Approximate values from a learned model for materials that may not exist (not calculations)

When YNb7O19 (P-6c2) is calculated with ML-DFT-r2SCAN, the electron DOS mass m<sub>de</sub> is 6.4 m_0.
When Cr3TeBr7 (P3m1) is calculated with ML-r²SCAN+U+rVV10, the electron DOS mass m<sub>de</sub> is 3.0 m_0.
When Ca<sub>5</sub>MnBr<sub>12</sub> (C2/m, no. 12) is calculated with ML-r²SCAN+rVV10, the electron DOS mass m<sub>de</sub> is 2.7 m_0.
When SnGe(PO<sub>4</sub>)<sub>2</sub> (C2/m, no. 12) is calculated with ML-DFT-r2SCAN, the electron DOS mass m<sub>de</sub> is 1.35 m_0.
When C24H16P8O12 (P-1) is calculated with ML-r²SCAN+rVV10, the electron DOS mass m<sub>de</sub> is 4.9 m_0.
We ran ML-r²SCAN+rVV10 on Pa<sub>4</sub>Tl<sub>4</sub>Se<sub>9</sub>S<sub>3</sub> (Cm, no. 8) and found that its electron DOS mass m<sub>de</sub> is 12.6 m_0.
When Ba<sub>2</sub>ZrSe<sub>4</sub> (P2<sub>1</sub>/m, no. 11) is calculated with ML-r²SCAN+rVV10, the electron DOS mass m<sub>de</sub> is 1.26 m_0.
We ran ML-DFT-r2SCAN on InTa<sub>7</sub>O<sub>19</sub> (P-6c2, no. 188) and found that its electron DOS mass m<sub>de</sub> is 1.65 m_0.
When Li2PdAl2O6 (C2/c) is calculated with ML-DFT-r2SCAN, the electron DOS mass m<sub>de</sub> is 6.0 m_0.
We ran ML-r²SCAN+rVV10 on Sr<sub>2</sub>HgSe<sub>3</sub> (Cmcm, no. 63) and found that its electron DOS mass m<sub>de</sub> is 0.228 m_0.
We ran ML-r²SCAN+rVV10 on Cs<sub>3</sub>BiS<sub>8</sub> (I-42m, no. 121) and found that its electron DOS mass m<sub>de</sub> is 2.43 m_0.
When CaSiGe<sub>5</sub>Bi<sub>4</sub>OsO<sub>20</sub> (P-1, no. 2) is calculated with ML-DFT-r2SCAN, the electron DOS mass m<sub>de</sub> is 2.07 m_0.